Estimated by a model fitted to DFT

ML-predicted HSE06 run on BN (space group F-43m), first-neighbour pair formed by a single Mn interstitial and one Mg atom in place of a host B atom finished: pair binding energy at total charge +1 = 2.4 eV
ML-estimated HSE06 run on silicon, nearest-neighbour pair of the Si interstitial and interstitial H finished: binding energy (positive if they attract) (between neutral defects) = 2.33 eV
ML-HSE06 run on zircon-type HfSiO4, Zn_Si-F_i pair finished: fixed-charge binding energy for Zn_Si(0) + F_i(+1) → Zn_Si–F_i(+1) = 1.11 eV
ML-HSE06 run on wurtzite GaN (space group P63mc), Ge_Ga-Be_i complex (remark: shallow levels aren't counted) finished: ε(+3/+1) − E_V = 2.68 eV
estimated HSE06 run on monoclinic Ga2O3, K atom occupying a Ga site paired with a Ga vacancy (remark: shallow levels aren't counted) finished: transition level below conduction band (-1/-2) = 2 eV
estimated HSE06 run on LiTaO3 (space group R3c), Be(i) in charge state +2, rhombohedral finished: migration energy = 1.01 eV
estimated HSE06 run on 2H-WSe2, Si atom occupying a W site beside B substituting for W (remark: shallow levels aren't counted) finished: (-1/-2) level measured from the valence band maximum = 0.68 eV
estimated HSE06 run on Cu2O (space group Pn-3m), 0 state of Cr_i, cuprite finished: rate-limiting migration barrier = 0.56 eV